Approximate values from a learned model for possibly hypothetical materials (not calculations)

formula; space group; system; theory; ionisation energy [eV]
KCrP2S7; C2; (021) surface, from the bulk band edges; ML-r2SCAN; 5.86